Every entry in this file is a machine-learned estimate of what the listed functional would return, not a calculated or measured result. Some random noise has been added.

ML-predicted HSE06 binding energy Eb (neutral defects, positive if bound) for substitutional Au complexed with an interstitial F atom in diamond (carbon): 2.2 eV.
The binding energy (positive if they attract) (between neutral defects) obtained with ML-predicted HSE06 for a nearest-neighbor As_Zn–As_Zn pair in wurtzite zinc oxide (P63mc, no. 186) is 1.9 eV.
The table lists the ML-predicted HSE06 binding energy (positive if they attract) (between neutral defects) for Pd_Si–P_O in sinoite (Si₂N₂O) as about 3.2 eV.
In ML-predicted HSE06, the pairing energy for neutral pair from neutral constituents (> 0 is attractive) associated with Cu_Zr–Li_Zr in monoclinic ZrO2 is -0.1 eV.
For the binding energy (positive if they attract) (between neutral defects) for a platinum substitutional on yttrium adjacent to a selenium substitutional on oxygen in C-type Y₂O₃, the ML-predicted HSE06 value is about 1.7 eV.
Based on ML-predicted HSE06, the neutral-pair binding energy for a complex of substitutional Te on the Se site and the H adatom at nearest-neighbour separation in ML WSe2 is estimated at -0.4 eV.
The ML-predicted HSE06 pair binding energy (isolated defects minus complex) for neutral pair from neutral constituents for the Nb-Sc pair (Nb_i–Sc_Si) in alpha-quartz silicon dioxide (#154) is about 7.1 eV.
Note that the ML-predicted HSE06 binding energy (positive if they attract) (between neutral defects) for the (N_O + Sb_O) complex in rhombohedral LAO is 0.9 eV.
Q: What is the ML-predicted HSE06 association energy for neutral defects (energy cost of separating the pair) for Be on B's site next to interstitial Mn in BN (F-43m)? A: about 5.79 eV.
Estimated pairing energy for neutral pair from neutral constituents (isolated defects minus complex) for the H$_\text{O}$–F$_\text{O}$ pair in beta-Ga$_2$O$_3$ (C2/m) (ML-predicted HSE06): about 1.5 eV.
For the pairing energy for neutral defects (energy released on pairing) for a nearest-neighbor N_i–Pd_i pair in monoclinic HfZrO4 (Pc, alloy with ordered site occupancy), the ML-predicted HSE06 value is 4.3 eV.
The binding energy (neutral defects, isolated defects minus complex) for the Ta(Ge)–Moᵢ pair in tetragonal GeO₂, according to ML-predicted HSE06, is 1.0 eV.
ML-predicted HSE06 predicts the pairing energy (neutral defects, positive means attraction) for Br on O's site next to W on La's site in hexagonal La2O3 (P-3m1) to be 0.4 eV.
For the complex binding energy for neutral pair from neutral constituents (positive = bound) of C on Sr's site next to Nb on Sr's site in tetragonal SrTiO3 (I4/mcm), ML-predicted HSE06 yields 0.4 eV.
This section concerns interstitial Co adjacent to a C-for-S substitution (Co_{i}–C_{S}) in 2H-tungsten disulphide, whose pair binding energy for neutral defects (> 0 is attractive) in ML-predicted HSE06 is 1.78 eV.
For As on O's site next to Ti on Al's site in α-Al2O3 (R-3c), we find the ML-predicted HSE06 binding energy (positive = bound) for neutral defects to be 4.8 eV.
Modelling ML WS2 with the Cl adatom sitting right next to the O-on-S substitution with ML-predicted HSE06, one finds that the pair stabilization energy (energy saved by combining two neutral defects into a neutral complex) is about 1.5 eV.
